# Predictions of a model fitted to DFT for possibly hypothetical materials

When ZrTiSi2PS in P21/m is calculated with ML-DFT-r2SCAN, the shear modulus G is 94 GPa.
We ran ML-r2SCAN+rVV10 on Mg2BeIn3Ga3Si3As12 in P1 and found that its shear modulus G is 37.4 GPa.
When Ti8V4Ge3S3N6 in P-6m2 is calculated with ML-DFT-r2SCAN, the shear modulus G is 104 GPa.
When C10H10Br2O2 in Pm is calculated with ML-r2SCAN+rVV10, the shear modulus G is 5.6 GPa.